Approximate values: calculated results with some random noise added.

In approximate r²SCAN with HSE06 band edges, the hole barrier associated with Ir3Al deposited on a-SiO2 (remark: a learned potential made the glass; doubtful) is about 4.59 eV.
For substitutional As on Si site 3 of plane 3, with 4 Si nearest neighbors, in sample 2 of an amorphous Co0.50Si0.50 contact to Si, the segregation energy from the bulk expected from approximate HSE06+SOC is -1.0 eV.
The binding energy (positive if they attract) (between neutral defects) for Zn_{Ga}-Zn_{Ga} in zincblende GaAs (F-43m), according to approximate HSE06, is about -0.2 eV.
Entry for the Au host with Hg solute at T = 650 K: approximate r2SCAN free energy of segregation to grain boundaries = -0.2 eV.
Note that the approximate HSE06 binding energy (positive if they attract) (between neutral defects) for P_{Ge}-Si_{Ge} in hexagonal GeO2 is 0.37 eV.
For the unrelaxed work of separation for a 1T-TaSe2 contact to MoTe2 monolayer, the approximate r²SCAN+rVV10 value is about 0.7 J/m².
Approximate HSE06 metastable transition level above valence band (+1/0) for C_{O}-Sr_{Hf} in m-HfO2 (remark: the host may rearrange around C_O–Sr_Hf(+1)): 2.89 eV.
The migration barrier (along [0 0 1]) obtained with approximate r2SCAN for Ni migration by the interstitial mechanism in HfO2 (Pca21, polar orthorhombic, charge 0) is about 0.86 eV.
For vacancy-mediated Ag diffusion on the Ru sublattice in hcp Ru (P63/mmc), the activation energy of diffusion expected from approximate r2SCAN is 4.6 eV.
